# ML estimates (not calculations)

ML-r2SCAN+rVV10 with HSE06 band edges gives Ga(010) on C(110) (diamond structure) a Schottky barrier Φ$_{n}$ of 4.10 eV.

ML-r2SCAN+rVV10 with HSE06 band edges gives Tl(0001) bonded to zircon-structured HfSiO$_{4}$(100) a Schottky barrier Φ$_{n}$ of 2.10 eV.

ML-r2SCAN+rVV10 with HSE06 band edges gives CuZn(110) bonded to matlockite-structured LaOCl(001) a Schottky barrier Φ$_{n}$ of 2.13 eV.

ML-r2SCAN+rVV10 with HSE06 band edges gives Y(0001) on ZrO2(001) (tetragonal zirconia structure) a Schottky barrier Φ$_{n}$ of 0.85 eV.

ML-r2SCAN+rVV10 with HSE06 band edges gives Sb(0001) bonded to β-YF3-structured YF$_{3}$(001) a Schottky barrier Φ$_{n}$ of 4.66 eV.

ML-r2SCAN+rVV10 with HSE06 band edges predicts that Ru(0001) bonded to β-YF3-structured YF$_{3}$(001) has a Schottky barrier Φ$_{n}$ of 4.31 eV.

ML-r2SCAN+rVV10 with HSE06 band edges gives Rh(111) bonded to scheelite-structured BaWO$_{4}$(001) a Schottky barrier Φ$_{n}$ of 2.36 eV.